orthorhombic Mo3Sc2O12, F incorporated on the O sublattice (F_{O}) by ML-DFT-HSE06 (remark: further charges may be stable) → (0/+1) defect level below the bottom of the conduction band 1.09 eV
Ga4CdSb4Se (R3m), Sn incorporated on the Cd sublattice (Sn_{Cd}) by ML-r²SCAN+rVV10 with HSE06 band edges (remark: further charges may be stable) → (0/+1) defect level below the bottom of the conduction band 0.13 eV
HgMgF4 (C2/c), interstitial F (F_{i}) by ML-r²SCAN+rVV10 with HSE06 band edges (remark: further charges may be stable) → (0/+1) defect level below the bottom of the conduction band 3.43 eV
Zn2SrO3 (Immm), Br incorporated on the O sublattice (Br_{O}) by ML-DFT-HSE06 (remark: further charges may be stable) → (0/+1) defect level below the bottom of the conduction band 0.01 eV
PtS (P42/m), F on S's site by ML-r²SCAN with HSE06 band edges (remark: further charges may be stable) → (0/+1) defect level below the bottom of the conduction band 0.04 eV
NbLaO4 (C2/c), O vacancy (V_{O}) by ML-r²SCAN with HSE06 band edges (remark: further charges may be stable) → (0/+1) defect level below the bottom of the conduction band 1.49 eV
Ti3Te3N2 (Cmcm), I incorporated on the Te sublattice (I_{Te}) by ML-DFT-HSE06 (remark: further charges may be stable) → (0/+1) defect level below the bottom of the conduction band 0.03 eV
SiC (P63mc), N on Si's site by ML-r²SCAN with HSE06 band edges (remark: further charges may be stable) → (0/+1) defect level below the bottom of the conduction band 1.43 eV
BAsS4 (P-1), Br incorporated on the S sublattice (Br_{S}) by ML-DFT-HSE06 (remark: further charges may be stable) → (0/+1) defect level below the bottom of the conduction band 1.44 eV
FePS (P2_1/c), interstitial S (S_{i}) by ML-DFT-HSE06 (remark: further charges may be stable) → (0/+1) defect level below the bottom of the conduction band 0.50 eV
Ca4TiN4 (P-1), La on Ca's site by ML-DD-RSH-CAM (remark: further charges may be stable) → (0/+1) defect level below the bottom of the conduction band 0.15 eV
ZnSnSbAs (Cc), Pr on Zn's site by ML-DFT-HSE06 (remark: further charges may be stable; 4f levels left out) → (0/+1) defect level below the bottom of the conduction band 0.00 eV
C4H5AuN2 (P21/c), H vacancy by ML-r²SCAN+rVV10 with HSE06 band edges (remark: further charges may be stable) → (0/+1) defect level below the bottom of the conduction band 3.16 eV
Sr2ZnPdO5 (Cmc21), F on O's site by ML-DFT-HSE06 (remark: further charges may be stable) → (0/+1) defect level below the bottom of the conduction band 0.81 eV
TiO2 (I41/amd), V on Ti's site by ML-DFT-HSE06 (remark: further charges may be stable) → (0/+1) defect level below the bottom of the conduction band 1.57 eV
tetragonal chalcocite (Cu2S), Cr incorporated on the Cu sublattice (Cr_{Cu}) by ML-DD-RSH-CAM (remark: further charges may be stable) → (0/+1) defect level below the bottom of the conduction band 0.92 eV
Mo2HfO8 (P-31c), H interstitial (H_{i}) by ML-r²SCAN+rVV10 with HSE06 band edges (remark: further charges may be stable) → (0/+1) defect level below the bottom of the conduction band 1.01 eV
Mg3Be2Cd5Te4Se6 (Cmc21), Al on Be's site by ML-DFT-HSE06 (remark: further charges may be stable) → (0/+1) defect level below the bottom of the conduction band 0.01 eV
Cu2CdSiTe2S2 (Fmm2), Mg on Cu's site by ML-DFT-HSE06 (remark: further charges may be stable) → (0/+1) defect level below the bottom of the conduction band 0.01 eV
Sr2DyNbO6 (P21/c), Fe on Dy's site by ML-r²SCAN with HSE06 band edges (remark: further charges may be stable; 4f levels left out) → (0/+1) defect level below the bottom of the conduction band 3.60 eV
PtKS (Pnma), interstitial K (K_{i}) by ML-DFT-HSE06 (remark: further charges may be stable) → (0/+1) defect level below the bottom of the conduction band 0.10 eV
Zn4CdSe5 (R3m), In incorporated on the Cd sublattice (In_{Cd}) by ML-r²SCAN with HSE06 band edges (remark: further charges may be stable) → (0/+1) defect level below the bottom of the conduction band 0.02 eV
SnRb3PSe7 (P-1), Au incorporated on the Se sublattice (Au_{Se}) by ML-r²SCAN+rVV10 with HSE06 band edges (remark: further charges may be stable) → (0/+1) defect level below the bottom of the conduction band 1.59 eV
CuGeAsS (R3m), H interstitial (H_{i}) by ML-r²SCAN with HSE06 band edges (remark: further charges may be stable) → (0/+1) defect level below the bottom of the conduction band 0.04 eV